AgNiNd [P-62m, No. 189] by ML-r2SCAN meta-GGA → interband contribution to ε2 at 3 eV 10.8
HfCa2S4 [I4/mmm, No. 139] by ML-r2SCAN+rVV10 → F_vib including zero-point energy at 298 K -17 meV/atom
SiTeSe [Cc] by ML-r2SCAN+rVV10 → theoretical density 4.12 g/cm3
Ba2S [P4/nmm, No. 129] by ML-r2SCAN+rVV10 → interband contribution to ε2 at 3 eV 1.92